All values below are estimates from a machine-learned model of what the named method would give, not calculations or measurements. Some random noise has been added.

We consider one aluminum atom in place of a host Si atom at the interface of SiGe3(001) with an overlayer of a-ZrO1.71N0.19 (remark: an idealized interface; a learned potential made the glass), for which the surrogate r2SCAN segregation energy per atom (most stable interface position minus a position inside the semiconductor) is -0.7 eV.
For the binding energy of the complex for neutral pair from neutral constituents (> 0 is attractive) for a substitutional vanadium impurity at the Ti site adjacent to a substitutional Si impurity at the O site in anatase titanium dioxide (I41/amd), the surrogate HSE06 value is 1.9 eV.
The surrogate r2SCAN result for the interfacial segregation energy (energy at the preferred interface site, taking the semiconductor interior as zero) of interstitial niobium at the interface of GdSi2 on Si(100) (remark: an idealized interface) is about -2.9 eV.
Note that the surrogate HSE06 binding energy Eb (positive if bound) for neutral pair from neutral constituents for a Ca-for-W substitution neighboring a Sb-for-W substitution (Ca_{W}–Sb_{W}) in 2H-WSe2 is 0.59 eV.
For cobalt at an interstitial site added to the vacancy-dopant cluster Se4V in diamond-cubic Ge (Fd-3m) (remark: all defects neutral), the incremental interstitial binding energy expected from surrogate HSE06 is about 1.10 eV.
Result for a vacancy with two P on neighbouring lattice sites in diamond cubic Si (Fd-3m), surrogate HSE06 level, overall cluster binding energy (all species neutral, positive when more stable than the fully separated parts): 3.7 eV.
Density functional theory with surrogate HSE06 puts the stepwise interstitial binding energy for one tungsten atom in an interstitial position trapped by the SbV cluster in diamond cubic Si (Fd-3m) (remark: all defects neutral) at 2.83 eV.
